Formula, Method, Remark, Static relative permittivity
amorphous H33Ag47N15O5 at 1.978 g/cm³, ML-r²SCAN, a learned potential made the glass, 15
57.5Ta2O5·26.8GeO2·15.7BaO glass, ML-r²SCAN, a learned potential made the glass, 16
80.6ZrO2·7.5La2O3·11.8HfO2 glass, ML-r²SCAN, a learned potential made the glass, 24
amorphous Ag68Ge19Al13 oxide, ML-r²SCAN, a learned potential made the glass, 14
86TiO2·14BaO glass, ML-r²SCAN, a learned potential made the glass, 27
amorphous Nb54La33Ti13 oxide, ML-r²SCAN, a learned potential made the glass, 24
Ge48Te7S45 glass, ML-r²SCAN, a learned potential made the glass, 19
Zr0.39Si0.21Al0.21Hf0.19O0.484N0.94 glass, ML-r²SCAN, a learned potential made the glass, 20
68HfO2·32ZnO glass, ML-r²SCAN, a learned potential made the glass, 18
amorphous Al82Sr18 oxide, ML-r²SCAN, a learned potential made the glass, 9
P0.44La0.25Zr0.21Hf0.1O1.069N0.684 glass, ML-r²SCAN, a learned potential made the glass, 17
amorphous Si61B24Al15 oxynitride with 46% N, ML-r²SCAN, a learned potential made the glass, 6.0
Si0.68Al0.32O1.705N0.09 glass, ML-r²SCAN, a learned potential made the glass, 5.0
55.3In2O3·20.2Al2O3·24.6ZrO2 glass, ML-r²SCAN, a learned potential made the glass, 16
amorphous Ti oxynitride with 51% N, ML-r²SCAN, a learned potential made the glass, 37
61.3GeO2·22.7In2O3·16SiO2 glass, ML-r²SCAN, a learned potential made the glass, 10